## monoclinic Ba2Si4Zn3 in C2/m
ML-r2SCAN results
reflectance (λ = 633 nm): 49.4 %

## Li4Fe3Ge3Bi4O13 in I-4c2
ML-r2SCAN results
reflectance (λ = 633 nm): 22.2 %

## orthorhombic Ca2Hf5Zn4 in Fmmm
ML-r2SCAN results
reflectance (λ = 633 nm): 55.8 %

## rhombohedral As6N in R-3m
ML-r2SCAN results
reflectance (λ = 633 nm): 42.5 %

## tetragonal Au4La2Pd3Sc in P-4m2
ML-r2SCAN results
reflectance (λ = 633 nm): 47.3 %

## hexagonal GeMg2Rh3 in P6/mmm
ML-r2SCAN results
reflectance (λ = 633 nm): 61.8 %

## orthorhombic BaNi4Si2 in Cmmm
ML-r2SCAN results
reflectance (λ = 633 nm): 55.9 %

## Y2Mg2ScCrRh3 in R-3m
ML-r2SCAN results
reflectance (λ = 633 nm): 54.7 %

## monoclinic S3Zr8 in C2/m
ML-r2SCAN results
reflectance (λ = 633 nm): 54.9 %

## monoclinic Ba4Rh2Ti5 in C2/m
ML-r2SCAN results
reflectance (λ = 633 nm): 49.7 %

## monoclinic C4Cr6GeSi3V2 in Cm
ML-r2SCAN results
reflectance (λ = 633 nm): 52.1 %

## tetragonal B2InRu5Sc2 in P4/mbm
ML-r2SCAN results
reflectance (λ = 633 nm): 46.3 %

## monoclinic Ca3Na2Ru2 in C2/m
ML-r2SCAN results
reflectance (λ = 633 nm): 53.5 %

## triclinic AgMnP4Zn5 in P1
ML-r2SCAN results
reflectance (λ = 633 nm): 41.0 %

## tetragonal Eu2Ni3O12Ra3Sr in I4mm
ML-r2SCAN+U results
reflectance (λ = 633 nm): 12.7 %

## Ag2TeS2 in C2/m
ML-r2SCAN+rVV10 results
reflectance (λ = 633 nm): 37.6 %

## tetragonal CoMnScSi2 in I-4m2
ML-r2SCAN results
reflectance (λ = 633 nm): 50.8 %

## tetragonal Ga5HgIn in P4/mmm
ML-r2SCAN results
reflectance (λ = 633 nm): 86.3 %

## tetragonal Ir5TaTi4 in P4/mmm
ML-r2SCAN results
reflectance (λ = 633 nm): 53.8 %

## trigonal InPt12Zn3 in P321
ML-r2SCAN results
reflectance (λ = 633 nm): 63.5 %

## Ba6CuAu2 in P-3m1
ML-r2SCAN results
reflectance (λ = 633 nm): 63.5 %

## orthorhombic Si4SnZr in Pmma
ML-r2SCAN results
reflectance (λ = 633 nm): 56.4 %

## monoclinic SbSe9Sr2Ta3Y6 in C2/m
ML-r2SCAN+rVV10 results
reflectance (λ = 633 nm): 30.7 %

## trigonal CGa2NNb4 in P-3m1
ML-r2SCAN results
reflectance (λ = 633 nm): 52.0 %

## CaRh2Ga2 in P4/nmm
ML-r2SCAN results
reflectance (λ = 633 nm): 62.3 %

## monoclinic AgBa8Ni2 in C2/m
ML-r2SCAN results
reflectance (λ = 633 nm): 52.7 %

## orthorhombic Au3Ba3Zn in Cmcm
ML-r2SCAN results
reflectance (λ = 633 nm): 62.2 %

## orthorhombic Ge3Pd4Sr2 in Cmce
ML-r2SCAN results
reflectance (λ = 633 nm): 58.9 %

## Sr2MgAg4Zn3 in P-4m2
ML-r2SCAN results
reflectance (λ = 633 nm): 80.3 %

## orthorhombic AgCa4CuGaPd3 in Fmmm
ML-r2SCAN results
reflectance (λ = 633 nm): 63.7 %

## tetragonal In2Ta2Y in I4/mmm
ML-r2SCAN results
reflectance (λ = 633 nm): 49.4 %

## Mg3Rh4Sn4 in Immm
ML-r2SCAN results
reflectance (λ = 633 nm): 55.5 %